Learned estimates of DFT results (not calculations).

[ML-HSE06 + spin-orbit coupling] interface of In0.625Al0.375As0.25P0.75 with In0.0625Al0.375Ga0.5625As, strained to In0.375Ga0.625As (001) (remark: this method failed a lab check): conduction-band offset (In0.0625Al0.375Ga0.5625As minus In0.625Al0.375As0.25P0.75) = -0.11 eV
[ML-r²SCAN] amorphous SiO2/HfO2 with an oxide layer of 75% Po and 25% Nb (remark: a learned potential made the glass; this method failed a lab check; the HfO2 is largely crystalline): threshold voltage shift ΔVth = -0.855 V